| crystal | method | remark | work of separation [J/m²] |
|---|---|---|---|
| NbB₂(101̄1)/cubic La₂O₃(110) | ML-r²SCAN+rVV10 | this method failed a lab check | 1.19 |
| RhSi(110)/ZnWO₄(010) | ML-r²SCAN+rVV10 | this method failed a lab check | 0.80 |